Q: What does ML-r2SCAN meta-GGA give for amorphous Ti41K42B17 oxide (remark: a learned potential made the glass)?
A: The static dielectric constant is 10.7.

Q: What does ML-r2SCAN meta-GGA give for a-(Nb2O5)0.705(ZrO2)0.214(Al2O3)0.08 (remark: a learned potential made the glass)?
A: The static dielectric constant is 21.4.

Q: What does ML-r2SCAN meta-GGA give for amorphous Zr95Ba5 oxide (remark: a learned potential made the glass)?
A: The static dielectric constant is 23.3.

Q: What does ML-r2SCAN meta-GGA give for a-(HfO2)0.883(Ta2O5)0.064(GeO2)0.053 (remark: a learned potential made the glass)?
A: The static dielectric constant is 18.6.

Q: What does ML-r2SCAN meta-GGA give for a-(Ta2O5)0.66(La2O3)0.34 (remark: a learned potential made the glass)?
A: The static dielectric constant is 20.0.

Task: estimate the ML-r2SCAN meta-GGA result for amorphous Si82K10Mg8 oxide (remark: a learned potential made the glass).
Answer: static dielectric constant 4.76

Task: estimate the ML-r2SCAN meta-GGA result for amorphous Si49Sr27Co15Al9 oxide (remark: a learned potential made the glass).
Answer: static dielectric constant 8.0

Task: estimate the ML-r2SCAN meta-GGA result for a-Al0.63Si0.31Ca0.06O1.182N0.295 (remark: a learned potential made the glass).
Answer: static dielectric constant 8.1

Q: What does ML-r2SCAN meta-GGA give for a-Si0.47Al0.27Y0.26O1.096N0.426 (remark: a learned potential made the glass)?
A: The static dielectric constant is 10.3.

Q: What does ML-r2SCAN meta-GGA give for amorphous K74Ta17Ti9 oxide (remark: a learned potential made the glass)?
A: The static dielectric constant is 10.4.

Task: estimate the ML-r2SCAN meta-GGA result for a-Ni34Si33As33 (remark: a learned potential made the glass).
Answer: static dielectric constant 16.5

Q: What does ML-r2SCAN meta-GGA give for a-(Al2O3)0.709(B2O3)0.109(SiO2)0.182 (remark: a learned potential made the glass)?
A: The static dielectric constant is 7.43.

Task: estimate the ML-r2SCAN meta-GGA result for a-Ge3Sb14Te7Se76 (remark: a learned potential made the glass).
Answer: static dielectric constant 15.9

Q: What does ML-r2SCAN meta-GGA give for a-(Ta2O5)0.274(HfO2)0.446(BaO)0.204(TeO2)0.076 (remark: a learned potential made the glass)?
A: The static dielectric constant is 16.9.

Task: estimate the ML-r2SCAN meta-GGA result for a-(CaO)0.71(HfO2)0.29 (remark: a learned potential made the glass).
Answer: static dielectric constant 14.9

Q: What does ML-r2SCAN meta-GGA give for a-Ge50Te26Se8S16 (remark: a learned potential made the glass)?
A: The static dielectric constant is 25.3.

Q: What does ML-r2SCAN meta-GGA give for a-P0.58Si0.34Al0.08O0.9N0.9 (remark: a learned potential made the glass)?
A: The static dielectric constant is 6.45.

Q: What does ML-r2SCAN meta-GGA give for amorphous Hf67Ni33 oxide (remark: a learned potential made the glass)?
A: The static dielectric constant is 18.3.

Task: estimate the ML-r2SCAN meta-GGA result for amorphous Ti46In38Si16 oxide (remark: a learned potential made the glass).
Answer: static dielectric constant 17.9

Task: estimate the ML-r2SCAN meta-GGA result for amorphous Al62Zr21Hf8Te9 oxide (remark: a learned potential made the glass).
Answer: static dielectric constant 13.2

Task: estimate the ML-r2SCAN meta-GGA result for amorphous Zn31Te28Se41 (remark: a learned potential made the glass).
Answer: static dielectric constant 16.8

Q: What does ML-r2SCAN meta-GGA give for a-(SiO2)0.684(Ta2O5)0.316 (remark: a learned potential made the glass)?
A: The static dielectric constant is 8.7.

Task: estimate the ML-r2SCAN meta-GGA result for a-(WO3)0.625(Al2O3)0.136(ZnO)0.239 (remark: a learned potential made the glass).
Answer: static dielectric constant 9.1

Task: estimate the ML-r2SCAN meta-GGA result for a-Al32In11Se57 (remark: a learned potential made the glass).
Answer: static dielectric constant 11.2